{"formula": "CdAg6Hg2Ge3S12", "sg": "P-1, No. 2", "case": "for T = 300 K", "xc": "ML-r2SCAN meta-GGA", "isotopically pure lattice thermal conductivity [W/(m K)]": 0.288}
{"formula": "film of orthorhombic FeSe2(010) on InSe(0001) [P6_3/mmc]", "xc": "ML-r2SCAN+rVV10", "remark": "this method failed a lab check", "work of interfacial separation [J m⁻²]": 0.26}
{"formula": "MgGaMoO4", "sg": "Imma, No. 74", "xc": "ML-r2SCAN+U", "remark": "without LO-TO splitting", "top zone-centre optical mode [cm^-1]": 678}
{"formula": "amorphous Ge34As11Sb17Te38", "xc": "an ML model of a learned potential", "dens. [g/cm³]": 5.51}